Machine-learned estimates follow: all values approximate what the named method would give, and none is a calculation or measurement. Some random noise has been added.

According to estimated r²SCAN+rVV10, the film-substrate work of separation (including relaxation, with the impurity remaining on the surface where it is more stable) for Cu(111) bonded to TaSi₂(0001) with a sheet density of 1.4e15 C atoms per cm² in between (remark: this method has passed no lab check, and failed one on pairs that react) equals 2.4 J/m².
Using estimated HSE, we find that the pair binding energy for neutral defects (energy cost of separating the pair) for the In–Cu complex (In_Si–Cu_i) in zinc-blende SiGe (F-43m, no. 216, ordered mixed crystal) is 1.5 eV.
With exchange and correlation described by estimated HSE, the Eb for neutral pair from neutral constituents (energy released on pairing) for an interstitial Ag atom complexed with an interstitial Ag atom in diamond-cubic Ge is 1.0 eV.
Note that the estimated r²SCAN segregation energy per dopant atom for a single Zn atom replacing Ge at the plane of contact between C₄₉-TiSi₂ and Ge(111) (remark: an idealized interface) is -0.38 eV.
For the Sn–Ti complex (Sn<sub>B</sub>–Ti<sub>i</sub>) in boron nitride (F-43m, #216), the pair binding energy for neutral pair from neutral constituents (positive if bound) expected from estimated HSE is about 0.7 eV.
In estimated HSE, the binding energy (positive if they attract) (between neutral defects) associated with the S_i-Pd_i associate in β-Si3N4 is about 3.4 eV.
The value we adopt for the estimated HSE pairing energy for neutral defects (> 0 is attractive) of the Cu-Cl pair (Cu_i–Cl_i) in diamond cubic Si is about -0.3 eV.
When the complex formed by a substitutional Hf impurity and a substitutional In impurity in Si is treated with estimated HSE, the pair binding energy for neutral defects (positive means attraction) is about 1.1 eV.
The short answer is that the estimated r²SCAN+rVV10 relaxed work of separation for the interface between Rh(111) and LaAlO₃(10-10) containing 4.3 O atoms per square nanometre (remark: this method failed a lab check: a work of adhesion's change between two substrates) is about 1.3 J/m².
With estimated r²SCAN+rVV10, the relaxed separation work for RuAl(110)/VC(001) with a sheet density of 5.2e14 B atoms per cm² between film and substrate (remark: this method has passed no lab check, and failed one on pairs that react) is 3.27 J/m².
In this work, the binding energy (positive if they attract) (between neutral defects) for N on Ge's site next to S on Ge's site in diamond-cubic Ge (Fd-3m) at the estimated HSE level is 2.1 eV.
In this work, the binding energy of the complex (neutral pair from neutral constituents, positive = bound) for Bi on O's site next to S on O's site in α-quartz SiO2 (P3221) at the estimated HSE level is 0.0 eV.
